A fitted model's guesses for materials that may not exist:

ML-r²SCAN gives the (10-11) surface of Ti2In3Al (P63/mmc) a vacuum work function of 4.18 eV.
ML-LDA predicts that Hf3TaN(110) surface (Pmn21) has a vacuum work function of 3.78 eV.